Properties predicted by machine learning for real and hypothetical materials (not simulated directly):

We ran an ML model of a learned potential on a-S-Si-Se (31 at.% Si and 9 at.% Se, balance S) and found that its mass density is 1.85 g cm⁻³. When amorphous Si85La15 oxynitride with 32% N is calculated with an ML model of a learned potential, the mass density is 3.25 g cm⁻³. We ran an ML model of a learned potential on a-SiAlON (28 at.% Si, 10.4 at.% Al, 41.9 at.% O and 19.7 at.% N) and found that its mass density is 2.66 g cm⁻³. When a-S-Ta-Ge-Se (27 at.% Ta, 21 at.% Ge and 14 at.% Se, balance S) is calculated with an ML model of a learned potential, the mass density is 5.07 g cm⁻³. We ran an ML model of a learned potential on amorphous aluminum lanthanum silicon titanium oxide (La/(Al+La+Si+Ti) = 0.24, Si/(Al+La+Si+Ti) = 0.24, Ti/(Al+La+Si+Ti) = 0.06) and found that its mass density is 3.74 g cm⁻³. We ran an ML model of a learned potential on a-S-Sb-As-Ge (25 at.% Sb, 15 at.% As and 15 at.% Ge, balance S) and found that its mass density is 4.00 g cm⁻³. We ran an ML model of a learned potential on a-SiAlTaON (17.7 at.% Si, 16.5 at.% Al, 4.2 at.% Ta, 43.1 at.% O and 18.5 at.% N) and found that its mass density is 3.50 g cm⁻³. We ran an ML model of a learned potential on amorphous scandium aluminum silicon oxide (Al/(Sc+Al+Si) = 0.24, Si/(Sc+Al+Si) = 0.11) and found that its mass density is 3.50 g cm⁻³. When amorphous Si49Al41Y10 oxide is calculated with an ML model of a learned potential, the mass density is 2.73 g cm⁻³. When a-Se-As-Sb (36 at.% As and 8 at.% Sb, balance Se) is calculated with an ML model of a learned potential, the mass density is 4.43 g cm⁻³. We ran an ML model of a learned potential on amorphous Ge35Se24S41 and found that its mass density is 3.20 g cm⁻³. We ran an ML model of a learned potential on a-GeSiS₈ and found that its mass density is 1.96 g cm⁻³.